# Output of a DFT surrogate for known or invented materials

ML-DFT-HSE06 run on Pt2NiSi (space group Cmcm) finished: predicted energy band gap = 0.00 eV
ML-DFT-HSE06 run on Ag3Al2HoSrTe7 (space group P-1, triclinic) (remark: 4f levels left out) finished: predicted energy band gap = 1.77 eV
ML-DFT-HSE06 run on Os3Nb6Ba2K9O33 (space group Pm, monoclinic) finished: predicted energy band gap = 1.11 eV
ML-DFT-HSE06 run on GaCd4I3 (space group P-31m, trigonal) finished: predicted energy band gap = 0.87 eV
ML-DFT-HSE06 run on Rb8MnGa4Al3O16(OH)4 (space group P1) finished: predicted energy band gap = 1.93 eV
ML-DFT-HSE06 run on GeSbTe3 (space group Cccm) finished: predicted energy band gap = 0.00 eV
ML-DD-RSH-CAM run on TeSO4 (space group C2/c) finished: predicted energy band gap = 5.03 eV
ML-DFT-HSE06 run on Ga2In4ScNa3S12 (space group P-1, triclinic) finished: predicted energy band gap = 2.96 eV